ML estimates for materials that may not exist (not simulated directly):

We ran ML-r2SCAN+rVV10 on Pca21 ZrO2(210) on Amm2 BaTiO3(010) and found that its interface dipole is 0.5 eV.
When a CrCl$_{3}$(0001)/Cu$_{2}$O(110) junction is calculated with ML-r2SCAN+rVV10, the interface dipole is 0.7 eV.